Surrogate-model predictions

K(110) on V-ended V3Si(001) (A15 structure) / estimated r2SCAN+rVV10 (remark: this method has passed no lab check, and failed one on pairs that react) / interface separation energy 0.91 J/m2
cubic TmIn3(110) with a hexagonal V2AlC(0001) overlayer / estimated r2SCAN+rVV10 / work of separation per unit area 3.12 J/m2
W(110) (Im-3m) with a cubic HfW2(100) overlayer / estimated r2SCAN+rVV10 / work of separation per unit area 5.63 J/m2
cubic HoRh(100) with a tetragonal TiSb2(101) overlayer / estimated r2SCAN+rVV10 / work of separation per unit area 3.12 J/m2